These calculated values have been blurred a little, so none is exact.

For the (0/+) CTL above the VBM for the complex formed by an O self-interstitial and Si substituting for Zr in monoclinic ZrO<sub>2</sub>, the approximate PBE0 value is 1.8 eV.
Modelling S in place of As at the interface of Al0.25Ga0.75As on GaAs(001) (1.56×10¹⁴ per cm²) with approximate HSE06 hybrid DFT, one finds that the energy of partitioning from GaAs into Al<sub>0.25</sub>Ga<sub>0.75</sub>As is 0.0 eV.
System: the complex formed by Ca substituting for Hf and C substituting for O in monoclinic HfO<sub>2</sub> (#14) (remark: the host may rearrange around C_O–Ca_Hf(+4)); functional: approximate HSE06 hybrid DFT; (2+/4+) CTL below the CBM: about 3.1 eV.
The approximate r2SCAN meta-GGA functional places the shift of the VBO and CBO (In<sub>0.5</sub>Al<sub>0.5</sub>As − In<sub>0.5</sub>Ga<sub>0.5</sub>As) for Fe replacing Al, Ga or In at the interface of In<sub>0.5</sub>Al<sub>0.5</sub>As grown on (001) In<sub>0.5</sub>Ga<sub>0.5</sub>As (1.44×10¹⁴/cm²) at -0.02 eV.
The E<sub>b</sub> (> 0 is attractive) for E<sub>F</sub> at midgap obtained with approximate HSE06 hybrid DFT for the complex formed by substitutional Ge and substitutional Al in diamond (C) is -3.27 eV.
Note that the approximate r2SCAN (VASP, relaxed) change in electron Schottky barrier height for sample 6 of the a-Ti<sub>0.50</sub>(Si,Ge)0.50/Si<sub>0.5</sub>Ge<sub>0.5</sub> contact stack with P-for-Ge substitution in the amorphous layer (site 8, local environment: 6 Ti, 1 Ge) is 0.0 eV.
What does approximate HSE06 hybrid DFT give for the (4+/6+) CTL below the CBM of Ba on Hf's site next to C on O's site in monoclinic HfO2 (P21/c) (remark: the host may rearrange around Ba_Hf–C_O(+6); Ba_Hf–C_O(+6) may not be converged; the host may rearrange around Ba_Hf–C_O(+4); Ba_Hf–C_O(+4) may not be converged)? about 5.07 eV.
The approximate HSE06 hybrid DFT number for the E<sub>b</sub> (> 0 is attractive) for neutral defects of the complex formed by C substituting for N and B substituting for Si in beta-Si<sub>3</sub>N<sub>4</sub> is about 1.21 eV.
The hole barrier height that approximate r2SCAN with HSE06 band edges assigns to CoRh on amorphous ZrO2 (remark: a learned potential made the glass; doubtful) is 3.18 eV.
This section concerns a bilayer with InSe on top of PbI<sub>2</sub> (remark: this method failed a lab check: barrier for holes), whose valence band step from InSe to PbI<sub>2</sub> in approximate r2SCAN+rVV10 with HSE06 band edges is -0.15 eV.
In approximate r2SCAN+rVV10, the W<sub>sep</sub> associated with Amm2 BaTiO3(010) on F-43m BP(110) is about 1.53 J/m2.
For the complex formed by Sr substituting for Hf and La substituting for Zr in ZrHfO<sub>4</sub> (#7, alloy with ordered site occupancy) (remark: the host may rearrange around La_Zr–Sr_Hf(+2); the host may rearrange around La_Zr–Sr_Hf(+1)), the (+/2+) CTL above the VBM at the approximate r2SCAN meta-GGA level of theory is -0.48 eV.
If approximate r2SCAN meta-GGA is used for vacancy-mediated Mg diffusion on the Ni sublattice in fcc Ni, the resulting vacancy formation energy (VFE) is about 1.51 eV.
If you need the hole barrier height for LaPd<sub>3</sub>/Si(001) (remark: this method failed its lab check), approximate r2SCAN with HSE06 band edges gives about 0.43 eV.
Turning to interstitial Ru (Ru<sub>i</sub>) diffusion in corundum Al<sub>2</sub>O<sub>3</sub> (q = +1, unpaired electrons: 1), the approximate HSE06 hybrid DFT migration energy in the (0 0 1) plane amounts to 2.33 eV.
For a system consisting of Ge on Zr's site next to interstitial O in monoclinic ZrO2 (P21/c), the approximate HSE06 hybrid DFT (0/+) CTL above the VBM is 1.82 eV.
System: an In vacancy in CuAu-I ordered GaInAs<sub>2</sub> (alloy with ordered site occupancy) (remark: v_In can rearrange into a lower defect); functional: approximate r2SCAN meta-GGA; (2-/-) CTL above the VBM: 0.08 eV.
